{"formula": "amorphous Si0.65Ca0.35O0.464N0.79", "xc": "ML-r²SCAN with HSE06's shift", "remark": "a learned potential made the glass; this method failed a lab check", "predicted Tauc band gap [eV]": 4.71}
{"formula": "amorphous 39.9Al2O3·60.1WO3", "xc": "ML-r²SCAN with HSE06's shift", "remark": "a learned potential made the glass; this method failed a lab check", "predicted Tauc band gap [eV]": 4.32}
{"formula": "Y6Ta6Os3O29", "sg": "Pc", "xc": "ML-r²SCAN+rVV10", "formation enthalpy [eV/atom]": -3.06}
{"formula": "NaLi2AcAs3P6", "sg": "P-1", "xc": "ML-r2SCAN", "modulus of elasticity in shear [GPa]": 20.1}
{"formula": "amorphous Si0.58Al0.42O1.11N0.453", "xc": "ML-HSE06", "remark": "a learned potential made the glass", "predicted E_g (with band tails) [eV]": 4.59}
{"formula": "cubic Cu3VS4", "sg": "P-43m", "case": "Co_Cu, at the chemical potential limit most favorable to the defect", "xc": "ML-r²SCAN with HSE06 band edges", "remark": "further charges may be stable", "formation energy (E_F = E_g/2) [eV]": 0.38}
{"formula": "amorphous 44.7Al2O3·37.4SiO2·17.9Sc2O3", "xc": "ML-r2SCAN", "remark": "a learned potential made the glass", "predicted E_g (with band tails) [eV]": 4.28}
{"formula": "P-3m1 MgCl2(0001) on R-3m RbNdO2(0001), fit 2", "xc": "ML-r²SCAN+rVV10 with HSE06 band edges", "remark": "4f levels left out", "E_v(MgCl2) - E_v(RbNdO2) [eV]": -6.11}